Properties predicted by machine learning for known or invented materials:

[ML-HSE06] triclinic AuMg₃Al₄(HLaO₄)₄(LaO₄)₄·8H₂O (P1, no. 1): predicted band gap Eg = 2.16 eV
[ML-r2SCAN with hybrid band edges] WSe₂ monolayer with an a-Si₀.₈Hf₀.₂O₂ overlayer (remark: a learned potential made the glass; this method failed a lab check): conduction band offset (CBO, the insulator relative to the semiconductor) = 2.14 eV